Approximate values from a learned model for possibly hypothetical materials (not first-principles results):

AgCrV2O7 (space group P2/c); ML-r2SCAN+U and HSE06; electronic part of the relative permittivity (εel): 5.27
CaZrN2(1 0 0) surface (space group I41/amd), from the bulk band edges; ML-hybrid DFT (HSE06); ionization energy: 3.76 eV
Sr2HfVO6 (space group P21/c); ML-r2SCAN+U; bulk modulus B0: 173 GPa
BeGa2SiN4 (space group I-42m); ML-r2SCAN+rVV10; shear modulus: 142 GPa
olivine-type calcium thiosilicate, sulfur-site nitrogen (NS); ML-hybrid DFT (HSE06) (remark: further charges may be stable); (0/-) level relative to the valence band maximum: 1.07 eV
a-ScZrAlOx (Sc:Zr:Al = 59:25:16); ML-r2SCAN+rVV10 (remark: a learned potential made the glass); mass density (ρ): 4.24 g cm⁻³
YBi2MnO6 (space group P1); ML-r2SCAN+U; shear modulus: 37.8 GPa
Fe(110) deposited on WO2(100); ML-r2SCAN+rVV10 (remark: this method failed a lab check); ideal work of separation (W_sep): 2.56 J/m2
ScZn/InGaP2(001) Schottky junction; ML-r2SCAN with HSE06 band edges (remark: this method failed a lab check); Ec − EF at the interface: 0.57 eV
La2OsC2 (space group Pnma); ML-r2SCAN+rVV10; predicted VBM–CBM gap: 0.00 eV
half-Heusler CePtBi(1 0 0) surface, from the bulk band edges; ML-DFT (r2SCAN); ionization energy: 3.78 eV
Ti2Mo5N8 (space group R-3m); ML-DFT (LDA); shear modulus: 211 GPa
fcc silver, isolated Pt solute atom; ML-DFT (r2SCAN); dissolution energy from the elemental solute: -0.01 eV
Ti6FeC7 (space group R-3); ML-r2SCAN, quasi-harmonic to first order; average linear CTE at 300 K (r2SCAN): 6.5 10⁻⁶/K
V3Mo3B4(1 4 0) surface (space group Amm2); ML-DFT (r2SCAN); vacuum work function: 4.52 eV
ZrTiRh(11-21) surface (space group P-62m); ML-DFT (r2SCAN); vacuum work function: 4.00 eV